Estimates for ideal, clean interfaces

We ran ML-estimated r2SCAN+rVV10 on the Ag₂F (10-10)/AlAs (100) interface (remark: this method failed a lab check: work of separation) and found that its W_sep is 2.7 J m-2. When the 1T'-MoTe₂ (001)/CaGeN₂ (110) interface is calculated with ML-estimated r2SCAN+rVV10 (remark: this method failed a lab check: work of separation), the W_sep is 0.42 J m-2. We ran ML-estimated r2SCAN+rVV10 on the NbTe₂ (10-1)/ThN (100) interface and found that its W_sep is 1.21 J m-2. We ran ML-estimated r2SCAN+rVV10 on the YbHg (110)/Pd (110) interface and found that its W_sep is 3.51 J m-2. We ran ML-estimated r2SCAN+rVV10 on the In (001)/HoHg (110) interface and found that its W_sep is 1.66 J m-2. We ran ML-estimated r2SCAN+rVV10 on the CuAl₂ (101)/BaMoO₃ (100) interface and found that its W_sep is 1.9 J m-2. We ran ML-estimated r2SCAN+rVV10 on the Sc₂C (0001)/BaTiSi₃O₉ (0001) interface (remark: this method failed a lab check: work of separation) and found that its W_sep is 2.42 J m-2. We ran ML-estimated r2SCAN+rVV10 on the LaPd₃ (100)/TlInSe₂ (211) interface (remark: this method failed a lab check: work of separation) and found that its W_sep is 1.59 J m-2.